Output of a DFT surrogate:

According to ML-DFT-r2SCAN, the (110) surface plane of triclinic Cu₃TaNbO₈ in P1 (from the bulk band edges) has an ionisation energy of 6.52 eV.

According to ML-r2SCAN+rVV10, the (101̄) surface plane of monoclinic ordered MgTe₀.₂₅S₀.₇₅ in C2/m (from the bulk band edges) has an ionisation energy of 4.77 eV.

At the ML-DFT-r2SCAN level, the (100) surface of SrNb2O6 in Pm-3 (from the bulk band edges) shows an ionisation energy of 6.44 eV.

According to ML-DFT-HSE06, the (11-1) surface of BiAmO3 in C2/c (from the bulk band edges) has an ionisation energy of 4.94 eV.

According to ML-DFT-r2SCAN, the (401̄) surface plane of monoclinic Cu₂TiSe₃ in C2/m (from the bulk band edges) has an ionisation energy of 5.11 eV.

According to ML-DFT-HSE06, the (101̄) surface plane of triclinic KNbO₃ in P1̄ (from the bulk band edges) has an ionisation energy of 5.81 eV.

According to ML-r2SCAN+U, the (001) surface of NaMnVO4 in Cmcm (from the bulk band edges) has an ionisation energy of 5.25 eV.

According to ML-r2SCAN+rVV10, the (100) surface of Cs3RbCr10PbS19 in C2/m (from the bulk band edges) has an ionisation energy of 3.09 eV.

According to ML-DFT-r2SCAN, the (0001) surface of RuCeF6 in R-3 (from the bulk band edges) has an ionisation energy of 6.00 eV.

At the ML-DFT-r2SCAN level, the (100) surface plane of monoclinic AgNiCoO₄ in P2₁ (from the bulk band edges) shows an ionisation energy of 5.56 eV.

At the ML-DFT-r2SCAN level, the (010) surface plane of monoclinic Ca₅Ga₂Si₃O₁₄ in C2/c (from the bulk band edges) shows an ionisation energy of 6.11 eV.

According to ML-DFT-HSE06, the (100) surface plane of cubic Mg₄V₆ON₁₂ in I4̄3m (from the bulk band edges) has an ionisation energy of 6.18 eV.

At the ML-DFT-r2SCAN level, the (100) surface plane of triclinic Sm₂B₄O₉ in P1̄ (from the bulk band edges) (remark: 4f levels left out) shows an ionisation energy of 6.59 eV.

According to ML-DFT-r2SCAN, the (11-1) surface of AuAsSe4 in C2/c (from the bulk band edges) has an ionisation energy of 5.64 eV.

At the ML-DFT-HSE06 level, the (117) surface of Rb2Ni3S4 in Fddd (from the bulk band edges) shows an ionisation energy of 4.92 eV.

According to ML-DFT-HSE06, the (101) surface plane of monoclinic Mg₂Cd₂S₃Se in C2 (from the bulk band edges) has an ionisation energy of 6.89 eV.

According to ML-DFT-r2SCAN, the (001) surface plane of triclinic Ag₂TiO₃ in P1̄ (from the bulk band edges) has an ionisation energy of 5.53 eV.

According to ML-DFT-r2SCAN, the (111) surface plane of orthorhombic Sr₂Al₈SiCl₈O₁₁ in Fmmm (from the bulk band edges) has an ionisation energy of 5.29 eV.

According to ML-DFT-HSE06, the (102) surface plane of tetragonal BaCaSi in I4̄2d (from the bulk band edges) has an ionisation energy of 2.65 eV.

According to ML-DFT-HSE06, the (112̄2) surface plane of trigonal GeSe₂ in P3̄m1 (from the bulk band edges) has an ionisation energy of 6.16 eV.

At the ML-DFT-HSE06 level, the (110) surface of BaCrO4 in I41/a (from the bulk band edges) shows an ionisation energy of 8.14 eV.

According to ML-r2SCAN+U, the (22̄1) surface plane of triclinic Mg₉O₁₀ in P1̄ (from the bulk band edges) has an ionisation energy of 5.18 eV.

At the ML-r2SCAN+rVV10 level, the (101) surface of SrP4Te2 in Pnma (from the bulk band edges) shows an ionisation energy of 4.90 eV.

According to ML-DFT-r2SCAN, the (010) surface plane of triclinic Na₂Zn(NH₂)₄ in P1̄ (from the bulk band edges) has an ionisation energy of 4.31 eV.

According to ML-DFT-HSE06, the (20-1) surface of ZrZnSe3O3 in C2/m (from the bulk band edges) has an ionisation energy of 5.81 eV.

At the ML-r2SCAN+rVV10 level, the (130) surface plane of orthorhombic CaYAuSe₃ in Cmcm (from the bulk band edges) shows an ionisation energy of 4.69 eV.

At the ML-DFT-r2SCAN level, the (103) surface plane of orthorhombic Ca₂Si in Pnma (from the bulk band edges) shows an ionisation energy of 2.90 eV.

According to ML-DFT-HSE06, the (112̄1) surface plane of trigonal CaBi₂O₆ in P3̄1m (from the bulk band edges) has an ionisation energy of 8.42 eV.

At the ML-DFT-r2SCAN level, the (211) surface plane of β-NaHSO₄ (from the bulk band edges) shows an ionisation energy of 8.02 eV.

At the ML-DFT-r2SCAN level, the (101̄0) surface plane of trigonal Na₃Ge₅TaO₁₄ in P321 (from the bulk band edges) shows an ionisation energy of 8.09 eV.

According to ML-DFT-HSE06, the (100) surface plane of orthorhombic LiH₂PO₄ in Pna2₁ (from the bulk band edges) has an ionisation energy of 8.64 eV.

At the ML-DFT-r2SCAN level, the (102) surface plane of monoclinic Ca₂FeF₇ in P2₁/c (from the bulk band edges) shows an ionisation energy of 8.30 eV.